Properties predicted by machine learning (not calculations).

At the ML-r2SCAN+rVV10 level, glassy B₀.₅Ge₀.₄Si₀.₁Ox (remark: a learned potential made the glass) shows a ΔE_form of -2.22 eV atom⁻¹.
At the ML-r2SCAN+rVV10 level, glassy C:H (2 at.% H, mass density 2.745 g cm⁻³) (remark: a learned potential made the glass) shows a ΔE_form of 0.57 eV atom⁻¹.
According to ML-r2SCAN+rVV10, glassy Zr-La-Hf-O-N (cation ratio Zr:La:Hf = 37:36:27, N/(N+O) = 0.53) (remark: a learned potential made the glass) has a ΔE_form of -2.59 eV atom⁻¹.
According to ML-r2SCAN+rVV10, glassy Si₀.₄₉Zn₀.₂₇In₀.₂₄Ox (remark: a learned potential made the glass) has a ΔE_form of -2.38 eV atom⁻¹.